# Approximate values from a learned model for possibly hypothetical materials (not first-principles results)

ML-r²SCAN predicts that rhombohedral Mo3Ga2S6O6 (#148) has a hole mass of 3.5 m_e. ML-r²SCAN gives orthorhombic GaBaSi4O3N5 (#36) (remark: without LO-TO splitting) a highest zone-center phonon of 1137 cm⁻¹. ML-r2SCAN+U and HSE06 predicts that orthorhombic (NH4)2CrCl5·H2O (#62) has a static dielectric constant of 5.90. ML-r2SCAN with HSE06 band edges predicts that zinc telluride (001) covered by platinum dialuminide (remark: this method failed a lab check) has an electron barrier of 1.21 eV. an ML model of the study of a defect (r2SCAN, against HSE06's band edges, with one trapped carrier's self-interaction removed) predicts that a phosphorus-on-sulfur substitution (P_S) in triclinic GaMgAgY3K3Se3S6 (#1) (remark: further charges may be stable) has a defect's formation energy in mid-gap, under the growth that favours it of 1.74 eV. ML-r²SCAN predicts that a neutral titanium monovacancy (V_Ti) in cubic Ti8OC7 (#225) (Ti-rich conditions) has a formation energy of 6.63 eV. ML-r2SCAN+rVV10 with HSE06 band edges predicts that monolayer ZrNCl on ZrSiSe (remark: this method failed a lab check) has an electron barrier of 0.37 eV. ML-r2SCAN+rVV10 gives tetragonal GdFrS4 (#125) a formation energy of -1.43 eV per atom. ML-r2SCAN+rVV10 with HSE06 band edges predicts that gold(111)/single-layer hafnium disulfide (remark: this method failed a lab check) has an electron barrier of 0.31 eV. ML-r²SCAN predicts that β-Ga2O3(001) covered by vanadium has an interface energy of -1.86 J/m². ML-r²SCAN gives rhombohedral Zr9Mg3LuLa3N8 (#160) an estimated band gap of 0.00 eV. ML-r2SCAN+rVV10 with HSE06 band edges predicts that actinium dihydride (110)/cadmium bromide (0001) (remark: this method failed a lab check) has an electron barrier of 0.09 eV. ML-r²SCAN gives CaGaSiH (P3m1) a hole mass of 0.294 m_e. ML-r2SCAN with hybrid band edges predicts that a-Hf0.8Sr0.2O1.8/single-layer molybdenum disulfide (remark: a learned potential made the glass; this method failed a lab check) has an electron barrier of 3.06 eV. ML-r²SCAN predicts that orthorhombic ZrRb2O3 (#62) has an electronic permittivity of 3.02. ML-r²SCAN predicts that Sr6Bi2B7N7 (P63/mmc) has a formation energy of -1.27 eV per atom.